Pt(001) in contact with antifluorite-structured Na2O(111) was studied in ML-r2SCAN+rVV10 with HSE06 band edges, where its Schottky barrier to the conduction band equals 2.6 eV.